| formula | space group | functional | static permittivity |
|---|---|---|---|
| Ca4O(PO4)2 (tetracalcium phosphate) | #15 | ML-r²SCANh | 10.4 |
| ZrTi11O24 | #8 | ML-DFT (r2SCAN) | 57.7 |
| CaAgPSe4 | #58 | ML-DFT (r2SCAN) | 9.9 |
| YPSe2S2 | P-1 | ML-r²SCAN and r²SCAN+rVV10 | 8.4 |
| Mg2TeS | #122 | ML-DFT (r2SCAN) | 7.2 |
| Li2CoSiO4 (lithium cobalt silicate) | #31 | ML-hybrid DFT (HSE06) | 6.22 |
| Rb3CsW2O8 | #164 | ML-DFT (r2SCAN) | 8.0 |
| Ba2TiTa2WO12 | #143 | ML-r²SCANh | 16.7 |
| RbLuZnWO6 | #4 | ML-r²SCAN+U and HSE06 | 14.0 |
| ScGa2AlO6 | #15 | ML-DFT (r2SCAN) | 11.6 |
| Ti2Fe3As2 | #160 | ML-DFT (r2SCAN) | 55.6 |
| K2Al3TlInSb5 | #8 | ML-r²SCAN+rVV10 and HSE06 | 17.6 |
| CaMg2Ti2O7 | #44 | ML-DFT (r2SCAN) | 44.0 |
| Sr2CoZrO6 | Fm-3m | ML-r²SCAN and HSE06 | 28.6 |
| Ca6MoWO12 | R3m | ML-HSEsol | 15.9 |
| Zn3Cd2As6P4O30 | #187 | ML-DFT (r2SCAN) | 9.8 |
| Sr4Sc2O9 | P-3m1 | ML-DFT (r2SCAN) | 16.5 |
| Ba3Sc2P4 | #62 | ML-DFT (r2SCAN) | 17.9 |
| Cs2O (cesium oxide) | #225 | ML-r²SCANh | 12.1 |
| Na8Mn4Fe7Cu7O25 | Cmc21 | ML-r²SCAN+U and HSE06 | 11.9 |
| Ga15CrSi16O48 | #8 | ML-PBE0 | 8.1 |
| Ag3CrO4Cl | #129 | ML-DFT (r2SCAN) | 11.7 |
| Mg2FeSbO6 | #11 | ML-r²SCAN+U and HSE06 | 17.8 |
| ScTaO4 (scandium tantalate) | #14 | ML-hybrid DFT (HSE06) | 56.2 |